ML estimates:

Calculations on an AuCo electrode on a-HfO2, with 4.5 O/nm² at the interface with ML-DFT-r2SCAN (remark: a learned potential made the glass; this method failed a lab check) yield a gate electrode EWF of 5.6 eV.
Calculations on the interface between a-Ta0.9Sr0.1O1.71N0.43 and Ga2AsSb with ML-r²SCAN with hybrid band edges (remark: a learned potential made the glass; this method failed a lab check) yield a barrier height for electrons going from the semiconductor to the insulator of 1.3 eV.
With ML-r²SCAN+rVV10, we obtain for Pd4Se(001) on top of CaGeN2(110) (remark: this method failed a lab check) an ideal work of separation of 2.3 J/m².
With ML-r²SCAN+rVV10, we obtain for AsClSe2Sr4 (I4/mmm, no. 139) an E_form of -2.2 eV/atom.
Calculations on a (101) slab of yttrium zinc gallium oxide (Y3Zn6GaO12) (P2_1, no. 4) with ML-DFT-r2SCAN yield an E_vac − E_VBM of 5.8 eV.
With ML-DFT-HSE06, we obtain for interstitial O in LiGa(SeO3)2 (I-42d) (remark: further charges may be stable) a (+1/0) level relative to the valence band maximum of 1.1 eV.
With ML-DFT-r2SCAN, we obtain for Cd2GeP6Zn (C222_1, no. 20) an E_form of -0.2 eV/atom.
With ML-DFT-r2SCAN, we obtain for In2Mg5Mn2SrY8 (C2/c, no. 15) a predicted electronic band gap of 0.0 eV.
With ML-DFT-r2SCAN, we obtain for a neutral In vacancy in Zr3InC2Sb (R3m) (In-rich) a formation energy of 1.1 eV.
With ML-r²SCAN+rVV10, we obtain for the (10-14) surface of Sc2C (R-3m) a work function φ of 3.1 eV.
With ML-DFT-r2SCAN, we obtain for AuIn7K14Ni7Pd5 (P3m1, no. 156) a predicted electronic band gap of 0.0 eV.
Calculations on Ca8LaMgSc2Zn3 (P4/mmm, no. 123) with ML-DFT-r2SCAN yield an E_form of -0.1 eV/atom.
With ML-DFT-r2SCAN, we obtain for CaMg4Cu2 intermetallic (Cmmm, no. 65) an E_form of -0.1 eV/atom.
Calculations on amorphous SiO2/HfO2 with a mixed-oxide dipole layer (75% Ge, 25% Ba) with ML-DFT-r2SCAN (remark: a learned potential made the glass; this method failed a lab check; the HfO2 is largely crystalline) yield a change in threshold voltage of -0.52 V.
Calculations on the interface of In0.0625Al0.125Ga0.8125N with AlGaN (Al fraction 0.5) grown on GaN(0001) with ML-HSE06 with spin–orbit coupling (remark: this method failed a lab check) yield a barrier height for electrons going from the first layer to the second layer of 0.6 eV.
With ML-r²SCAN+rVV10, we obtain for a TiAl(101)/LaScO3(001) stack (remark: this method failed a lab check) an ideal work of separation of 1.8 J/m².